Surrogate-model predictions for known or invented materials (not simulated directly)

ZnO(0001) contacted by Ca<sub>5</sub>Au<sub>2</sub>; ML-r2SCAN meta-GGA; interfacial energy -2.99 J m⁻²
ZnS(001) contacted by PtAl<sub>2</sub>; ML-r2SCAN meta-GGA; interfacial energy 0.79 J m⁻²
Rh2P on N-terminated diamond(001); ML-r2SCAN meta-GGA; interfacial energy 3.91 J m⁻²
GaAs(100) contacted by HfGe<sub>2</sub>; ML-r2SCAN meta-GGA; interfacial energy 0.23 J m⁻²
NbAu2 on 6H-SiC(0001); ML-r2SCAN meta-GGA; interfacial energy 1.76 J m⁻²
3C-SiC(100) contacted by Yb<sub>3</sub>Si<sub>5</sub>; ML-r2SCAN meta-GGA; interfacial energy 2.03 J m⁻²
InP(100) contacted by Zr; ML-r2SCAN meta-GGA; interfacial energy -2.19 J m⁻²
CdS(0001) contacted by Ti<sub>3</sub>Pt; ML-r2SCAN meta-GGA; interfacial energy -0.86 J m⁻²